## amorphous Si42Al30Ta17Ti11 oxide
ML-HSE06 hybrid DFT results
remark: a learned potential made the glass
predicted gap with tail states: 4.54 eV

## a-La0.64Sc0.26Ge0.1O1.55
ML-HSE06 hybrid DFT results
remark: a learned potential made the glass
predicted gap with tail states: 4.88 eV

## Sc4Mn5Cr4Ga2Au8 (space group P-4)
ML-r2SCAN meta-GGA results
formation energy: -0.40 eV/atom

## tetragonal MgSnAs2 (space group P-4m2), substitutional tellurium impurity at the arsenic site
ML-HSE06 hybrid DFT results
remark: further charges may be stable
transition level above valence band (0/-1): 1.22 eV

## Hf2PtN (space group Cmcm)
ML-GGA-PBEsol results
formation energy: -1.43 eV/atom

## tetragonal C16H32O4 (space group I41md), (100) surface plane
ML-r2SCAN+rVV10 results
surface energy: 0.11 J/m2

## orthorhombic AgNiSbS3 (space group P212121), substitutional thulium impurity at the nickel site
ML-r2SCAN with HSE06 band edges results
remark: further charges may be stable; 4f levels left out
transition level above valence band (+1/0): 1.29 eV

## Bi0.5La0.5ScO3/Y0.5La0.5LuO3 heterojunction, (001) orientation, at the in-plane lattice constant of SrTiO3
an ML model of a dielectric-dependent hybrid+SOC results
remark: this method failed a lab check
electron barrier from the first layer into the second: 2.45 eV